Properties predicted by machine learning for possibly hypothetical materials (not first-principles results).

At the ML-r²SCAN+rVV10 level, a CaMg₂N₂(0001) [P3̄m1]/CuAu(110) [P4/mmm] junction (remark: this method failed a lab check) shows an ideal work of separation (W_sep) of 1.61 J m-2.

At the ML-r²SCAN+rVV10 level, a BaTiF₆(112̄0) [R3̄m]/ZrOS(110) [P2₁3] junction, coincidence cell 2 (remark: this method failed a lab check) shows an ideal work of separation (W_sep) of 0.69 J m-2.

At the ML-r²SCAN+rVV10 level, an YH₂(111) [Fm3̄m]/Rb₂ZnCl₄(010) [Pnma] junction (remark: this method failed a lab check) shows an ideal work of separation (W_sep) of 0.44 J m-2.

At the ML-r²SCAN+rVV10 level, R-3m B13C2(01-15) on Pna21 ZnSiN2(100) (remark: this method failed a lab check) shows an ideal work of separation (W_sep) of 3.72 J m-2.

At the ML-r²SCAN+rVV10 level, Pm-3m ZrIr3(100) on I41/amd LuVO4(110) (remark: this method failed a lab check) shows an ideal work of separation (W_sep) of 1.91 J m-2.

According to ML-r²SCAN+rVV10, a TiW(100) [Fd3̄m] [bcc (100)]/Au(111) [Fm3̄m] junction, coincidence cell 2 (remark: this method failed a lab check) has an ideal work of separation (W_sep) of 3.69 J m-2.

According to ML-r²SCAN+rVV10, a Ba₄Ta₂O₉(0001) [P6₃/m]/BaTiO₃(100) [Amm2] junction (remark: this method failed a lab check) has an ideal work of separation (W_sep) of 1.19 J m-2.

According to ML-r²SCAN+rVV10, I4/mcm CoSn2(100) on Fm-3m BaTe(100) (remark: this method failed a lab check) has an ideal work of separation (W_sep) of 0.55 J m-2.

At the ML-r²SCAN+rVV10 level, a CoS₂(100) [Pa3̄]/ZnS(100) [F4̄3m] junction (remark: this method failed a lab check) shows an ideal work of separation (W_sep) of 0.82 J m-2.

At the ML-r²SCAN+rVV10 level, a SrH₂(011) [Pnma]/AgAlO₂(101̄0) [P6₃/mmc] junction (remark: this method failed a lab check) shows an ideal work of separation (W_sep) of 1.10 J m-2.

At the ML-r²SCAN+rVV10 level, Fm-3m CdO(100) on Pm-3m Ca3BiN(110) (remark: this method failed a lab check) shows an ideal work of separation (W_sep) of 1.13 J m-2.

At the ML-r²SCAN+rVV10 level, P42/mnm Ti2N(110) on Pnma BaSi2O5(100) (remark: this method failed a lab check) shows an ideal work of separation (W_sep) of 1.18 J m-2.

According to ML-r²SCAN+rVV10, a KNiF₃(100) [Pm3̄m]/CdTe(110) [F4̄3m] junction (remark: this method failed a lab check) has an ideal work of separation (W_sep) of 0.45 J m-2.

According to ML-r²SCAN+rVV10, R-3m CsICl2(01-12) on F-43m ZnTe(100) (remark: this method failed a lab check) has an ideal work of separation (W_sep) of 0.34 J m-2.

At the ML-r²SCAN+rVV10 level, a ZnO(101̄0) [P6₃mc]/InP(110) [F4̄3m] junction (remark: this method failed a lab check) shows an ideal work of separation (W_sep) of 1.08 J m-2.

At the ML-r²SCAN+rVV10 level, I4/mcm Pt3Ge(101) on P4/nmm LaOBr(001) (remark: this method failed a lab check) shows an ideal work of separation (W_sep) of 0.35 J m-2.

According to ML-r²SCAN+rVV10, a PtCoO₂(0001) [R3̄m]/Pr₂O₂Te(103) [I4/mmm] junction (remark: this method failed a lab check) has an ideal work of separation (W_sep) of 2.70 J m-2.

According to ML-r²SCAN+rVV10, a SrNb₄O₆(001) [P4/mmm]/HfW₂(100) [Fd3̄m] junction (remark: this method failed a lab check) has an ideal work of separation (W_sep) of 3.02 J m-2.

According to ML-r²SCAN+rVV10, a NbSe₂(0001) [P6₃/mmc]/YBO₃(100) [Cmcm] junction (remark: this method failed a lab check) has an ideal work of separation (W_sep) of 0.48 J m-2.

At the ML-r²SCAN+rVV10 level, a Co₂MnGa(110) [Fm3̄m]/MoTe₂(0001) [P6₃/mmc] junction (remark: this method failed a lab check) shows an ideal work of separation (W_sep) of 1.11 J m-2.

According to ML-r²SCAN+rVV10, an AlGaN₂(010) [Pmc2₁] [wurtzite (10-10)]/BaTiF₆(011̄2) [R3̄m] junction (remark: this method failed a lab check) has an ideal work of separation (W_sep) of 0.75 J m-2.

At the ML-r²SCAN+rVV10 level, a RbTbS₂(101̄4) [R3̄m]/MgS(100) [Fm3̄m] junction (remark: this method failed a lab check) shows an ideal work of separation (W_sep) of 0.62 J m-2.

According to ML-r²SCAN+rVV10, Fd-3m NdMg2(110) on Fm-3m BaF2(110), fit 3 (remark: this method failed a lab check) has an ideal work of separation (W_sep) of 0.77 J m-2.

According to ML-r²SCAN+rVV10, a Co₂FeAl(110) [Fm3̄m]/NaF(100) [Fm3̄m] junction (remark: this method failed a lab check) has an ideal work of separation (W_sep) of 0.39 J m-2.

According to ML-r²SCAN+rVV10, P213 PdGa(100) on R-3m RbLuO2(0001), fit 2 (remark: this method failed a lab check) has an ideal work of separation (W_sep) of 0.45 J m-2.

At the ML-r²SCAN+rVV10 level, a TiC(100) [Fm3̄m]/TaVO₅(100) [Pnma] junction (remark: this method failed a lab check) shows an ideal work of separation (W_sep) of 0.49 J m-2.

At the ML-r²SCAN+rVV10 level, Fm-3m Pt(100) on I41/amd WB(001) (remark: this method failed a lab check) shows an ideal work of separation (W_sep) of 4.96 J m-2.

According to ML-r²SCAN+rVV10, P6/mmm MgB2(10-11) on P6222 CrSi2(10-10) (remark: this method failed a lab check) has an ideal work of separation (W_sep) of 3.10 J m-2.

According to ML-r²SCAN+rVV10, C2/m TaAs2(100) on Pmc21 AlGaN2(100) [wurtzite (11-20)] (remark: this method failed a lab check) has an ideal work of separation (W_sep) of 1.84 J m-2.

At the ML-r²SCAN+rVV10 level, a BaO(100) [Fm3̄m]/CuGaTe₂(110) [I4̄2d] junction (remark: this method failed a lab check) shows an ideal work of separation (W_sep) of 0.57 J m-2.

At the ML-r²SCAN+rVV10 level, a RbO(001) [Immm]/InGaN₂(100) [Pmc2₁] [wurtzite (11-20)] junction (remark: this method failed a lab check) shows an ideal work of separation (W_sep) of 0.47 J m-2.

At the ML-r²SCAN+rVV10 level, a Co₂Si(001) [Pnma]/Lu₂WO₆(001) [P2/c] junction (remark: this method failed a lab check) shows an ideal work of separation (W_sep) of 1.85 J m-2.